Machine-learning estimates for known or invented materials.

| crystal | symmetry | theory | estimated band gap [eV] |
|---|---|---|---|
| monoclinic Pb<sub>2</sub>Ti<sub>3</sub>O<sub>8</sub> | Cm | ML-HSE06 | 3.09 |
| tetragonal C<sub>8</sub>Se<sub>4</sub>ClF<sub>25</sub> | I4<sub>1</sub>md | ML-HSE06 | 3.77 |
| rhombohedral CsPbSb | R-3 | ML-HSE06 | 0.92 |
| Rh2CrGa | I4/mmm | ML-HSE06 | 0.00 |
| hexagonal K<sub>3</sub>ScGe<sub>2</sub>O<sub>7</sub> | P6<sub>3</sub>/mmc | ML-HSE06 | 4.95 |
| Ti3Se8S4 | I4/mmm | ML-GW (G0W0 from r2SCAN) | 0.81 |
| Cs2Hg4Te2W9S20 | P-3m1 | ML-HSE06 | 1.55 |
| rhombohedral Ba<sub>2</sub>SeS | R-3m | ML-evGW0 | 3.85 |
| monoclinic Zn<sub>2</sub>FeO<sub>4</sub> | C2/m | ML-HSE06 | 1.43 |
| orthorhombic Ta<sub>3</sub>NiGe<sub>3</sub>Pd | Cmcm | ML-HSE06 | 0.00 |
| SnMoO2F6 | Amm2 | ML-HSE06 | 4.86 |
| monoclinic Sn<sub>4</sub>Te<sub>3</sub>S | Pm | ML-HSE06 | 0.51 |